Approximate values: calculated results with some random noise added.

The shift in band alignment of silicon with respect to Si₀.₇₅Ge₀.₂₅ obtained with approximate r2SCAN for N substituting for Ge or Si at the Si/Si₀.₇₅Ge₀.₂₅(001) interface (0.83×10¹⁴ cm⁻²) (remark: another sort of site lies lower; the alloy is an ordered stand-in; a nearly equal site gives another shift) is 0.00 eV.
Result for Sc replacing Hf complexed with Ti replacing Hf in o-HfO₂ (Pca2₁) (remark: the host may rearrange around Sc_Hf–Ti_Hf(+1); the host may rearrange around Sc_Hf(+1)), approximate PBE0 level, binding energy (positive means attraction) for (Sc_Hf-Ti_Hf)⁺¹ from Sc_Hf⁺¹ + Ti_Hf⁰: -0.2 eV.
The entry for N replacing O complexed with W replacing Hf in HfO₄Zr (Pc, compositionally ordered alloy) (remark: some electrons of N_O–W_Hf(-4) may be the host's own; a level of N_O–W_Hf may be missing) records the approximate HSE06 (-3/-4) defect level above the top of the valence band as 5.24 eV.
The approximate r2SCAN+rVV10 with HSE06 band edges band offset CBM(SrFI) − CBM(SnS) for a vertical SrFI/SnS heterostructure of monolayers is about 0.8 eV.
For an interstitial O atom at the GaAs-on-Ge(001) interface (1.55×10¹⁴ cm⁻²) (remark: a nearly equal site gives another shift), the approximate HSE06 dopant energy at the interface relative to that in bulk GaAs is -0.53 eV.
When Be replacing Ga complexed with Ca replacing Ga in monoclinic Ga₂O₃ is treated with approximate HSE06, the binding energy (positive means attraction) for (Be_Ga-Ca_Ga)⁰ from Be_Ga⁰ + Ca_Ga⁰ is about 1.23 eV.
Going by approximate HSE06+SOC, the band offset CBM(In₀.₆₂₅Al₀.₃₁₂₅Ga₀.₀₆₂₅Sb) − CBM(InAs₀.₃₁₂₅Sb₀.₆₈₇₅) for InAs₁₋ₓSbₓ (x = 0.6875)/In₀.₆₂₅Al₀.₃₁₂₅Ga₀.₀₆₂₅Sb grown on InAs₀.₃₁₂₅Sb₀.₆₈₇₅(001) (remark: a layer has next to no gap) should be 0.89 eV.
